- HgTe (mercury telluride) [Pnnm], Br on the Te site: ML-HSE06 hybrid DFT (remark: further charges may be stable) E(+1/0) - E_VBM 0.75 eV
- YZn₃N₃ (yttrium zinc nitride) [P6₃/mmc], Au on the Zn site: ML-r2SCAN with HSE06 band edges (remark: further charges may be stable) E(+1/0) - E_VBM 0.47 eV
- Bi₂Si₂O₇ [C2/m], Ti on the Si site: ML-r2SCAN with HSE06 band edges (remark: further charges may be stable) E(+1/0) - E_VBM 0.24 eV
- PCuPdSe₃ [P2₁2₁2₁], Pd-on-Cu antisite: ML-HSE06 hybrid DFT (remark: further charges may be stable) E(+1/0) - E_VBM 0.36 eV
- Sc₂Si₂O₇ [C2/m], P on the Si site: ML-r2SCAN with HSE06 band edges (remark: further charges may be stable) E(+1/0) - E_VBM 5.49 eV
- MgHg₂Te₃ (magnesium mercury telluride) [Cmc2₁], Te-on-Hg antisite: ML-r2SCAN+rVV10 with HSE06 band edges (remark: further charges may be stable) E(+1/0) - E_VBM 0.32 eV
- MgV2TeO7 [P-1], Mg on Te's site: ML-HSE06 hybrid DFT (remark: further charges may be stable) E(+1/0) - E_VBM 0.87 eV
- stannite Cu₂MgSnS₄, Sb on the Sn site: ML-HSE06 hybrid DFT (remark: further charges may be stable) E(+1/0) - E_VBM 0.75 eV
- Ca3VN3 [Cmcm], C on N's site: ML-r2SCAN with HSE06 band edges (remark: further charges may be stable) E(+1/0) - E_VBM 0.18 eV
- Sr₂TaN₃ (strontium tantalum nitride) [C2/c], Ta vacancy: ML-HSE06 hybrid DFT (remark: further charges may be stable) E(+1/0) - E_VBM 1.85 eV
- CsPr2Ag3Te5 [Cmcm], Y on Pr's site: ML-HSE06 hybrid DFT (remark: further charges may be stable; 4f levels left out) E(+1/0) - E_VBM 0.01 eV
- Mg₆TiO₈ (magnesium titanium oxide) [Fm-3m], Al on the Mg site: ML-r2SCAN with HSE06 band edges (remark: further charges may be stable) E(+1/0) - E_VBM 4.64 eV
- GeHf₂O₆ [C2/c], O self-interstitial: ML-r2SCAN with HSE06 band edges (remark: further charges may be stable) E(+1/0) - E_VBM 1.20 eV
- In₆WO₁₂ (indium tungsten oxide) [R-3], Br on the O site: ML-r2SCAN with HSE06 band edges (remark: further charges may be stable) E(+1/0) - E_VBM 3.58 eV
- Mg₄TeSe₃ [P-43m], Te-on-Mg antisite: ML-DD-RSH-CAM (remark: further charges may be stable) E(+1/0) - E_VBM 1.46 eV
- Mg2NbN3 [Pm], Co on Mg's site: ML-DD-RSH-CAM (remark: further charges may be stable) E(+1/0) - E_VBM 1.31 eV
- Mg2V2O7 [P21/c], Mo on V's site: ML-r2SCAN with HSE06 band edges (remark: further charges may be stable) E(+1/0) - E_VBM 3.67 eV
- In₃ScSe₆ (indium scandium selenide) [Ia-3], Br on the Se site: ML-r2SCAN with HSE06 band edges (remark: further charges may be stable) E(+1/0) - E_VBM 1.16 eV
- Ag₂CdGeTeSe₃ [Cm], Sb on the Ge site: ML-HSE06 hybrid DFT (remark: further charges may be stable) E(+1/0) - E_VBM 0.59 eV
- Lu₃ScO₆ (lutetium scandium oxide) [R-3], Al on the Sc site: ML-HSE06 hybrid DFT (remark: further charges may be stable) E(+1/0) - E_VBM 0.62 eV
- CdSiAsP [Cc], In on Cd's site: ML-HSE06 hybrid DFT (remark: further charges may be stable) E(+1/0) - E_VBM 1.80 eV
- RaZr₆Ga₂As₃O₁₉ [P-1], As vacancy: ML-r2SCAN with HSE06 band edges (remark: further charges may be stable) E(+1/0) - E_VBM 0.53 eV
- cubic antiperovskite K₃OI, N on the O site: ML-HSE06 hybrid DFT (remark: further charges may be stable) E(+1/0) - E_VBM 0.90 eV
- YBiSe₃ (yttrium bismuth selenide) [P2₁/m], Hf on the Y site: ML-HSE06 hybrid DFT (remark: further charges may be stable) E(+1/0) - E_VBM 1.79 eV
- Ga₂S₃ (gallium sulfide) [I4₁/amd], F on the S site: ML-r2SCAN with HSE06 band edges (remark: further charges may be stable) E(+1/0) - E_VBM 2.06 eV
- V₃O₅ (vanadium oxide) [P2₁/c], vanadium-on-O antisite: ML-r2SCAN with HSE06 band edges (remark: further charges may be stable) E(+1/0) - E_VBM 1.25 eV
- Rh2SiO5 [Pnnm], Cr on Rh's site: ML-HSE06 hybrid DFT (remark: further charges may be stable) E(+1/0) - E_VBM 0.18 eV
- MgSnN₂ (magnesium tin nitride) [R3m], Sn-on-N antisite: ML-HSE06 hybrid DFT (remark: further charges may be stable) E(+1/0) - E_VBM 1.58 eV
- palmierite-type Ba₃(PO₄)₂, Cl on the O site: ML-r2SCAN with HSE06 band edges (remark: further charges may be stable) E(+1/0) - E_VBM 4.61 eV
- ZnP₂Se₆ [C2/c], Al on the Zn site: ML-HSE06 hybrid DFT (remark: further charges may be stable) E(+1/0) - E_VBM 1.15 eV
- MnGeTeO₆ [P6₃22], O self-interstitial: ML-r2SCAN with HSE06 band edges (remark: further charges may be stable) E(+1/0) - E_VBM 1.12 eV
- Ca₃Si₂As₄ [C2/c], S on the As site: ML-r2SCAN+rVV10 with HSE06 band edges (remark: further charges may be stable) E(+1/0) - E_VBM 1.41 eV